These calculated values have been blurred a little, so none is exact.

Note on a film of PdS(101) [P42/m] on HfPdSn(110) [F-43m]: ΔE_v (PdS relative to HfPdSn) with approximate r2SCAN+rVV10 with HSE06 band edges is about -0.74 eV.
Entry for a film of Na2O(110) [Fm-3m] on Sr2B2O5(001) [P21/c]: approximate r2SCAN+rVV10 with HSE06 band edges ΔE_v (Na2O relative to Sr2B2O5) = about 1.0 eV.
Next is a film of SiO2(110) [I-42d] on ZrS3(001) [P21/m], where approximate r2SCAN+rVV10 with HSE06 band edges puts the ΔE_v (SiO2 relative to ZrS3) at -2.13 eV.
For the ΔE_v (NbO2 relative to RbHoO2) for I41/a NbO2(100) on R-3m RbHoO2(0001) (remark: 4f levels left out), the approximate r2SCAN+rVV10 with HSE06 band edges value is about -0.37 eV.
Applied to a film of MnF2(100) [P42/mnm] on Al2O3(01-12) [R-3c], approximate r2SCAN+rVV10 with HSE06 band edges gives the ΔE_v (MnF2 relative to Al2O3) as 1.7 eV.
For a film of GaGeTe(0001) [R-3m] on Cu2S(102) [P43212], the ΔE_v (GaGeTe relative to Cu2S) expected from approximate r2SCAN+rVV10 with HSE06 band edges is about 0.4 eV.
